Source of all values: a machine-learned model estimating the named method's output, not calculations or measurements. Some random noise has been added.

Property: segregation energy (negative when the best interface site is more stable than a site inside the semiconductor); system: substitutional Al at an interface site in the Sc₃Si₅/SiGe(110) stack (remark: an idealized interface); surrogate r2SCAN meta-GGA value: about -0.68 eV.
Evaluating the binding energy (positive if they attract) (between neutral defects) for Te on O's site next to interstitial Na in rutile GeO2 (P42/mnm) with surrogate HSE06 hybrid DFT gives -0.6 eV.
The surrogate HSE06 hybrid DFT functional places the binding energy of the added interstitial for a single Co interstitial bound to the AlV cluster in diamond cubic Si (Fd-3m) (remark: all defects neutral) at 3.22 eV.
Method: surrogate r2SCAN+rVV10; property: interfacial work of separation; structure: Ba(110) in contact with B-terminated VB₂(0001) (aluminium diboride type) across an interface containing F impurities at 8.0e14 cm⁻² (remark: this method has passed no lab check, and failed one on pairs that react); value: 2.8 J m-2.
We consider a complex of one vacancy and two N on adjoining lattice sites in germanium after capturing the Co_i defect, for which the surrogate HSE06 hybrid DFT neutral-interstitial binding energy is 2.19 eV.
Result for a bismuth–tantalum defect pair (Bi_{In}–Ta_{i}) in zinc-blende InP (No. 216), surrogate HSE06 hybrid DFT level, E_bind (neutral pair from neutral constituents, energy released on pairing): 0.91 eV.
Here the relaxed work of separation for VB(101) (CrB type) covered first with 1.3e15 atoms/cm² of F and then with NiAl(110) (remark: this method has passed no lab check, and failed one on pairs that react) is given by surrogate r2SCAN+rVV10 as about 1.2 J m-2.
The relaxed adhesion energy (work per area to split the interface, minimized over which surface keeps the impurity) obtained with surrogate r2SCAN+rVV10 for Cu₃Au(111) on TiO₂(110) (rutile structure) with 10.5 atoms of H per square nanometre where the two meet (remark: this method failed a lab check: a work of adhesion's change between two substrates) is 0.9 J m-2.
For the pair binding energy for neutral pair from neutral constituents (positive = bound) for interstitial Fe next to interstitial Zr in HfO2 (Pca21), the surrogate HSE06 hybrid DFT value is about 0.4 eV.
Within surrogate r2SCAN meta-GGA, the segregation energy per atom (most stable interface position minus a position inside the semiconductor) for N at an interstitial site at the interface that Ge(110) forms with CuAl₂ (remark: an idealized interface) comes to -4.0 eV.
Modelling Pt on Si's site next to interstitial F in zinc-blende SiGe (F-43m, an ordered alloy) with surrogate HSE06 hybrid DFT, one finds that the E_b for neutral defects (energy released on pairing) is 0.84 eV.
The trapping energy (energy released when the neutral cluster binds one more neutral interstitial) obtained with surrogate HSE06 hybrid DFT for an interstitial Na atom held at the vacancy-dopant cluster Ge4V in Si is 2.12 eV.
The surrogate r2SCAN meta-GGA number for the interfacial work of separation of Ag(001) bonded to MoB₂(10-14) (rhombohedral MoB₂ type) with 11.4 atoms/nm² of O in between (remark: not checked against measurements) is 0.6 J m-2.
In surrogate r2SCAN meta-GGA, the segregation energy (final minus initial energy as the dopant leaves the semiconductor interior for the best interface site) associated with Ge on the Si sublattice at the boundary between Si(110) and a film of ErSb (remark: an idealized interface) is -0.30 eV.
Note that the surrogate r2SCAN meta-GGA minimum segregation energy (interface minus semiconductor interior, at the most favourable site) for the LuSi/SiGe(001) heterointerface hosting P on the Si sublattice (remark: an idealized interface) is about -0.2 eV.
With exchange and correlation described by surrogate r2SCAN meta-GGA, the relaxed interfacial work of separation for the Ag(111)/W₂C(101) (ζ-Fe2N type) junction incorporating an amount of Cl equivalent to 3/4 ML (remark: not checked against measurements) is 0.4 J m-2.
